Neural-network predictions for known or invented materials (not first-principles results).

We ran ML-r2SCAN+rVV10 on MgLiKSiS4 (space group C2/c) and found that its isotopically pure average lattice thermal conductivity at 300 K (r2SCAN, BTE) is 1.19 W m⁻¹ K⁻¹.
When the (130) surface of ScTi4N6 (space group Cmcm) is calculated with ML-r²SCAN, the E_surf is 1.54 J/m².
When amorphous Ge11Sn19S44Te26 is calculated with ML-r2SCAN+rVV10 (remark: a learned potential made the glass), the gravimetric density is 4.41 g/cm^3.
When Ni(111) in contact with Li2O(111) is calculated with ML-r2SCAN+rVV10 with HSE06 band edges, the E_c − E_F at the interface is 5.03 eV.
When an As-on-O antisite defect in Al17O21As3 (space group P1) is calculated with ML-r2SCAN with HSE06 band edges (remark: further charges may be stable), the trap level E_t − E_v (−/0) is 1.59 eV.
We ran ML-r2SCAN+rVV10 on amorphous Al56Pb27Zn17 oxide (remark: a learned potential made the glass) and found that its modulus of elasticity is 72 GPa.
We ran ML-HSE06 + spin-orbit coupling on the Ge0.0625Si0.9375/Ge0.1875Si0.8125 interface grown on Si0.71875Ge0.28125(001) (remark: this method failed a lab check) and found that its VBO (Si0.9375Ge0.0625 relative to Si0.8125Ge0.1875) is -0.06 eV.
We ran ML-r2SCAN+rVV10 on SmSI (space group P4/nmm) and found that its E_form is -2.12 eV/atom.